Properties predicted by machine learning for real and hypothetical materials.

formula  theory  remark  result
Si0.25Ge0.75/Si0.71875Ge0.1875Sn0.09375 heterojunction grown on GaAs(110)  ML-HSE06+SOC  this method failed a lab check  barrier height for electrons going from Si0.25Ge0.75 to Si0.71875Ge0.1875Sn0.09375 -0.2 eV
MgSe/AlAs0.9375Sb0.0625 heterojunction grown on InP(001)  ML-HSE06+SOC  this method failed a lab check  barrier height for electrons going from MgSe to AlAs0.9375Sb0.0625 -0.2 eV
InP/In0.8125Al0.1875As0.9375Sb0.0625 heterojunction grown on GaSb(001)  ML-HSE06+SOC  this method failed a lab check  barrier height for electrons going from InP to In0.8125Al0.1875As0.9375Sb0.0625 -0.2 eV
ZnSe0.125Te0.875/AlAs0.0625Sb0.9375 heterojunction grown on AlAs0.0625Sb0.9375(110)  ML-HSE06+SOC  this method failed a lab check  barrier height for electrons going from ZnSe0.125Te0.875 to AlAs0.0625Sb0.9375 0.2 eV
InAs0.8125P0.1875/Cd0.25Mg0.75S0.6875Te0.3125 on InP(001)  ML-HSE06+SOC  this method failed a lab check  barrier height for electrons going from InAs0.8125P0.1875 to Cd0.25Mg0.75S0.6875Te0.3125 1.0 eV
InP/GaAs0.0625Sb0.9375 heterojunction grown on InP0.5625Sb0.4375(110)  ML-HSE06+SOC  this method failed a lab check  barrier height for electrons going from InP to GaAs0.0625Sb0.9375 0.5 eV
In0.3125Ga0.6875As0.5625Sb0.4375/In0.3125Al0.6875As0.25Sb0.75 heterojunction grown on GaSb(001)  ML-HSE06+SOC  this method failed a lab check  barrier height for electrons going from In0.3125Ga0.6875As0.5625Sb0.4375 to In0.3125Al0.6875As0.25Sb0.75 1.0 eV
GaSb/In0.6875Ga0.3125As heterojunction grown on In0.6875Al0.3125P(001)  ML-HSE06+SOC  this method failed a lab check  barrier height for electrons going from GaSb to In0.6875Ga0.3125As -0.8 eV